CuAu<sub>2</sub>Ge [P4/mmm] / ML-r2SCAN / DOS at the Fermi level: 0.288 per eV per atom
Fe<sub>4</sub>NbYB<sub>4</sub> [P4/mmm] / ML-r2SCAN / DOS at the Fermi level: 0.376 per eV per atom
CuPt<sub>2</sub>Sc<sub>4</sub> [R-3m] / ML-r2SCAN / DOS at the Fermi level: 0.666 per eV per atom
Sc2Pd4CuAl [P-3m1] / ML-r2SCAN / DOS at the Fermi level: 0.573 per eV per atom
Ga<sub>3</sub>Rh<sub>2</sub>NiSc<sub>3</sub> [P-62m] / ML-r2SCAN / DOS at the Fermi level: 0.626 per eV per atom
CuMgLa [P-62m] / ML-r2SCAN / DOS at the Fermi level: 0.89 per eV per atom
ZrHf<sub>4</sub>Lu<sub>3</sub>N<sub>8</sub> [R-3m] / ML-r2SCAN / DOS at the Fermi level: 0.226 per eV per atom
GaAu<sub>6</sub>Cu<sub>2</sub> [P4<sub>2</sub>/mnm] / ML-r2SCAN / DOS at the Fermi level: 0.279 per eV per atom
Rh2PdAs [P21/c] / ML-r2SCAN / DOS at the Fermi level: 0.76 per eV per atom
Ga<sub>3</sub>PTe<sub>3</sub> [Cm] / ML-r²SCAN+rVV10 / DOS at the Fermi level: 0.0165 per eV per atom
InNb<sub>4</sub>N<sub>3</sub> [P6<sub>3</sub>/mmc] / ML-r2SCAN / DOS at the Fermi level: 0.379 per eV per atom
Hf<sub>4</sub>SnB<sub>3</sub> [P6<sub>3</sub>/mmc] / ML-r2SCAN / DOS at the Fermi level: 0.301 per eV per atom